Approximate values from a learned model for possibly hypothetical materials (not first-principles results)

When orthorhombic Cu(BrO3)(OH) [#62] is calculated with ML-r2SCAN+rVV10, the bulk modulus B is 44 GPa.

We ran ML-HSE06 + spin-orbit coupling on a ZnxCd1−xSe (x = 0.25)/ZnxCd1−xSe (x = 0.125) heterostructure, strained to Zn0.125Cd0.875Se (001) (remark: this method failed a lab check) and found that its barrier height for electrons going from Zn0.25Cd0.75Se to Zn0.125Cd0.875Se is -0.1 eV.

We ran ML-r²SCAN on SnAs4Se4S4 [P4bm] and found that its bulk modulus B is 20 GPa.

We ran ML-r²SCAN on Y3FeInS7 [P63] and found that its conduction-band effective mass is 5 m_e.

When Si on the C site (Si(C)) in monoclinic tetradecafluoropentacene [#14] is calculated with an ML model of the study of a defect (r2SCAN+rVV10, against HSE06's band edges) (remark: further charges may be stable), the energy of formation of the defect with the Fermi energy at the gap centre, in the growth limit that favours it is 2.9 eV.

When the cubic ScSb(100)/cubic CdTe(110) interface is calculated with ML-r2SCAN+rVV10 with HSE06 band edges (remark: this method failed a lab check), the Schottky barrier height for electrons is 0.3 eV.

When the (101) face of scheelite-type calcium selenate (from the bulk band edges) is calculated with ML-r²SCAN, the ionization energy is 6.8 eV.

When melt-quenched amorphous C0.73Ta0.14H0.13 (ρ = 2.365 g/cm³) is calculated with ML-r2SCAN+rVV10 (remark: a learned potential made the glass), the elastic modulus is 257 GPa.

When the (111) face of cubic U3Al3C [#227] is calculated with ML-r²SCAN, the surface energy is 1.4 J m⁻².

We ran ML-r2SCAN+rVV10 with HSE06 band edges on the cubic LaMg(110)/B1 MgO(100) interface (remark: this method failed a lab check) and found that its Schottky barrier height for electrons is 2.2 eV.

We ran ML-r2SCAN+rVV10 on P4/mmm MnIr(101) on Fm-3m SrO(100) (remark: this method failed a lab check) and found that its W_sep is 1.1 J m⁻².

When a BaTiO3/LaScO3 heterostructure, strained to YInO3 (001) is calculated with an ML model of a dielectric-dependent hybrid + spin-orbit coupling (remark: this method failed a lab check), the barrier height for electrons going from BaTiO3 to LaScO3 is 2.8 eV.

We ran ML-r²SCAN on the (114) face of orthorhombic Tb3Cu4As4 [#71] and found that its workfunction is 3.8 eV.

When PrGd8Y8BiO27 [Amm2] is calculated with ML-r²SCAN, the conduction-band effective mass is 2.5 m_e.

When monoclinic Na3Bi(BO3)(PO4) [#11] is calculated with ML-r²SCAN, the ε_∞ is 3.0.

We ran ML-HSE on cubic Lu3BaN [#221] and found that its predicted band gap E_g is 0.0 eV.